Approximate values: calculated results with some random noise added.

[approximate DFT-r2SCAN] The partitioning energy (bulk In0.5Ga0.5P minus bulk GaAs) for the Mg-on-Ga or Mg-on-In substitutional defect at the interface of In0.5Ga0.5P on (001) GaAs (2D concentration of 1.56×10¹⁴ atoms per cm²) is about 0.07 eV.
Applied to F as an interstitial at the interface of Si on Si0.75Ge0.25(001) (1.66×10¹⁴ per cm²) (remark: the alloy is an ordered stand-in), approximate DFT-HSE06 gives the E(impurity at interface) − E(impurity in bulk Si) as 0.00 eV.
System: S on Si's site next to Zn on Si's site in diamond cubic Si (Fd-3m); functional: approximate DFT-HSE06; E_b for neutral pair from neutral constituents (energy released on pairing): about 3.2 eV.
Note that the approximate DFT-HSE06 charge-state transition level (0/−) referenced to the VBM for the strontium–fluorine complex (Sr_Hf–F_i) in monoclinic hafnium dioxide (remark: Sr_Hf–F_i(0) can rearrange into a lower defect; the host may rearrange around Sr_Hf–F_i(0); Sr_Hf–F_i(-1) can rearrange into a lower defect; the host may rearrange around Sr_Hf–F_i(-1); Sr_Hf–F_i can rearrange into a lower defect) is 0.2 eV.
The short answer is that the approximate r2SCAN (VASP, relaxed, k points: 4, spin orbit: False) change in n-type Schottky barrier height for silicon contacted by amorphous Pt0.50Si0.50 (sample 3) with In in place of Si at site 4 of plane 4 (4 neighboring Si atoms) is about -0.2 eV.
Q: What is the approximate DFT-HSE06 shift in band alignment of Al0.25Ga0.75As with respect to GaAs for substitutional N on the As site at the Al0.25Ga0.75As/GaAs(001) interface (2D concentration of 1.56×10¹⁴ atoms per cm²)? A: 0.04 eV.
We consider Sb in place of Ge or Si at the interface of Si0.5Ge0.5 on Si(111) (1.95×10¹⁴ per cm²) (remark: the alloy is an ordered stand-in), for which the approximate DFT-HSE06 segregation energy from bulk Si0.5Ge0.5 is -0.07 eV.
With exchange and correlation described by approximate DFT-r2SCAN, the segregation energy at the most favorable site for the H impurity in Al at T = 800 K is about -0.42 eV.
The metastable charge-state transition level (−/2−) referenced to the VBM that approximate DFT-HSE06 assigns to Zr on Sc's site next to interstitial H in cubic Sc2O3 (Ia-3) is about 5.0 eV.
With the approximate r2SCAN with HSE06 band edges functional, the E_c − E_F at the interface for NiBi2 on a ZnO (0001) substrate (remark: this method failed its lab check) works out to -0.95 eV.
Approximate DFT-HSE06 E_b for neutral pair from neutral constituents (energy released on pairing) for the aluminum–vacancy complex (Al_Zr–V_O) in m-zirconium oxide: about 3.78 eV.
